Neural-network predictions for real and hypothetical materials (not simulated directly):

Compound	Functional	Remark	Density [g/cm³]
amorphous SiO2-HfO2-Al2O3-Y2O3 (34.6 mol% HfO2, 16.7 mol% Al2O3 and 11.5 mol% Y2O3, balance SiO2)	ML-r2SCAN+rVV10	a learned potential made the glass	5.1
amorphous Mg47B27Si26 oxide	ML-r2SCAN+rVV10	a learned potential made the glass	2.6
amorphous Te73S20Si7	ML-r2SCAN+rVV10	a learned potential made the glass	4.9
amorphous B2O3-BaO-WO3 (28.2 mol% B2O3 and 21.8 mol% WO3, balance BaO)	ML-r2SCAN+rVV10	a learned potential made the glass	4.7
amorphous Hf49Y30Si21 oxide	ML-r2SCAN+rVV10	a learned potential made the glass	6.8
amorphous MgO-SiO2-P2O5 (45.8 mol% SiO2 and 4.2 mol% P2O5, balance MgO)	ML-r2SCAN+rVV10	a learned potential made the glass	2.7
amorphous Al0.84Hf0.16O1.46N0.08	ML-r2SCAN+rVV10	a learned potential made the glass	4.5
amorphous Y2O3-doped TeO2 (17 mol% Y2O3)	ML-r2SCAN+rVV10	a learned potential made the glass	5.4